Properties predicted by machine learning (not simulated directly)

Mo4GaAsC2 [P-6m2, #187] by ML-r²SCAN => estimated band gap 0.00 eV
Al6BeSb2 [P-62m, #189] by an ML model of the bands' velocities (r2SCAN, with PBEsol's spin-orbit correction) => plasma energy in r2SCAN 5.57 eV
Er2Fe3Se5 [P4/mnc] by ML-r²SCAN (remark: 4f levels left out) => estimated band gap 0.13 eV
1L GaS contacted by ZrTe2 by ML-r2SCAN+rVV10 with HSE06 band edges (remark: this method failed a lab check) => electron barrier 1.41 eV
orthorhombic SiSe2(110) covered by cubic TiRu(100) by ML-r2SCAN+rVV10 (remark: this method failed a lab check) => work of separation 2.16 J/m²
BaAg3Ga (100) surface [Fmm2, #42] by ML-GGA-PBEsol => surface energy 0.76 J/m2
CuMoO4 (001) surface [Cmcm, #63] by ML-RPBE => adsorption energy of N by RPBE 3.05 eV
Hf4FeSn2 (001) surface [I4/mcm, #140] by ML-RPBE => adsorption energy of OH by RPBE -1.97 eV
In0.3125Ga0.6875As0.4375Sb0.5625/Al0.125Ga0.875Sb on InAs(001) by ML-HSE06+SOC (remark: this method failed a lab check) => electron barrier from the first layer into the second 0.56 eV
Pb(111) on YAlO3(100) (orthorhombic perovskite structure) by ML-r2SCAN+rVV10 with HSE06 band edges => electron barrier 3.14 eV
Y impurity in Al at T = 850 K by ML-r²SCAN => free energy of segregation to grain boundaries -0.90 eV
Ca3ZrSi2O9 [P21/c], Rh on Ca's site by ML-HSE (remark: further charges may be stable) => transition level above valence band (+1/0) 2.22 eV
BaAu9Zn3 (110) surface [C2/m, #12] by ML-RPBE => adsorption energy of H by RPBE 0.14 eV
SiTeRuWO10 (010) surface [Pm, #6] by ML-r²SCAN => surface energy 0.77 J/m2
TbCu3Te3 [P21] by ML-r²SCAN => static permittivity 17.7
Hf [P63/mmc, #194], dilute Al impurity by ML-r²SCAN => heat of solution from its element -0.63 eV
1L PbI2 contacted by Zn(0001) by ML-r2SCAN+rVV10 => unrelaxed work of separation 0.26 J/m²
film of crystalline Nb3TiC4 on a-HfO2 by ML-r²SCAN (remark: a learned potential made the glass; this method failed a lab check) => effective work function 4.23 eV
Zr3SiO8 [I-42m], interstitial Si, in the growth that favours it most by ML-r2SCAN with HSE06 band edges (remark: further charges may be stable) => formation energy with Fermi level in mid gap 0.66 eV
In [Fm-3m, #225], dilute Sn impurity by ML-r²SCAN => heat of solution from its element 0.40 eV
trigonal Te(10-10)/cubic GeTe(110) heterojunction by ML-r2SCAN+rVV10 with HSE06 band edges => valence offset (film less substrate) -0.27 eV
Hf2CrAl [P4/mmm, #123] by ML-r²SCAN => plasma frequency 3.42 eV
Ru [P63/mmc, #194], dilute Cr impurity by ML-r²SCAN => heat of solution from its element 0.19 eV
Mn3AgIr4Rh5 [P2/c, #13] by ML-r²SCAN => shear modulus 120 GPa
junction between β-Ga1.75In0.25O3 and β-In0.5Al0.5GaO3, strained to β-Al1.25Ga0.75O3 (010) by an ML model of a dielectric-dependent hybrid+SOC (remark: this method failed a lab check) => hole barrier from the first layer into the second -0.26 eV
N-ended Ta2N(11−21)–Tl(0001) interface by ML-r2SCAN+rVV10 (remark: this method failed a lab check) => work of separation 1.00 J/m²
Sr2PbTi4SnO12 [P1] by ML-HSE => estimated band gap 2.51 eV
RbGe3As3 [Pnma, #62] by ML-r²SCAN => bulk modulus 23.2 GPa
LaNb3O8F2 [P4/nmm, #129], O vacancy defect by ML-DD-RSH-CAM (remark: further charges may be stable) => transition level above valence band (0/-1) 4.96 eV
amorphous Sb30S59As11 by an ML model of a learned potential => density 3.89 g/cm³
TlTaO4 [C2/c, #15] by ML-GGA-PBEsol => electronic permittivity 6.48
La2ScVS6 [P21/c, #14] by ML-r2SCAN+rVV10 => mean linear thermal expansion at 300 K 9.9 ppm/K